# Surrogate-model predictions

When tetragonal strontium iridium indium silicide SrIrIn2Si (I4mm) is calculated with ML-r2SCAN meta-GGA, the permittivity at 633 nm (ε1) is 0.4.
When tetragonal scandium zirconium zinc carbide Sc2ZrZnC (P4/mmm) is calculated with ML-r2SCAN meta-GGA, the permittivity at 633 nm (ε1) is 11.8.
We ran ML-r2SCAN+rVV10 on Ca4P2N (I4/mmm) and found that its permittivity at 633 nm (ε1) is 2.8.
When orthorhombic intermetallic Fe2Ga8Sn (Cmmm) is calculated with ML-r2SCAN meta-GGA, the permittivity at 633 nm (ε1) is 6.6.